Within ML-r²SCAN, V_B⁰ in cubic Mn23B6 in Fm-3m (under boron-rich conditions) is found to have a formation energy E_f of 1.9 eV.

LaIn4Si3Ir2 in P6/mmm was studied in ML-r²SCAN, where its plasma frequency ωp equals 3.9 eV.

β-Al0.25Ga1.75O3/β-Ga2O3 on β-Al0.75Ga1.25O3(001) was studied in an ML model of a dielectric-dependent hybrid + SOC (remark: this method failed a lab check), where its barrier height for holes going from β-Al0.25Ga1.75O3 to β-Ga2O3 equals 0.0 eV.

Within ML-HSE06 + SOC, Cd0.625Zn0.375Se/In0.125Al0.25Ga0.625As0.0625P0.0625Sb0.875 on InP(001) (remark: this method failed a lab check) is found to have a barrier height for holes going from Zn0.375Cd0.625Se to In0.125Al0.25Ga0.625As0.0625P0.0625Sb0.875 of -1.5 eV.